Estimated by a model fitted to DFT

compound  functional  remark  interfacial work of separation [J/m2]
Fm-3m VH2(111) on Im-3m Mo(111)  surrogate r²SCAN+rVV10  -  3.4
F-43m GaAs(110) on Cmc21 BaMgF4(010)  surrogate r²SCAN+rVV10  -  0.6
P63/mmc Ti2InN(0001) on F-43m ZnSe(110)  surrogate r²SCAN+rVV10  this method failed a lab check: work of separation  2.7
Pt(100) (Fm-3m) deposited on Ba2PdF6(100) (Cmce)  surrogate r²SCAN+rVV10  this method failed a lab check: work of separation  0.8
TiN(100) (Fm-3m) deposited on Pt2Si(101) (I4/mmm)  surrogate r²SCAN+rVV10  -  1.8
Ir(111) (Fm-3m) deposited on Pt6Si5(001) (P2_1/m)  surrogate r²SCAN+rVV10  -  4.6
Pd(111) on BaO-ended BaTiO3(001) (cubic perovskite structure)  surrogate r²SCAN+rVV10  this method failed a lab check: a work of adhesion's change between two substrates  0.9
Pm-3m ScRh3(110) on Fd-3m LaRu2(100)  surrogate r²SCAN+rVV10  -  4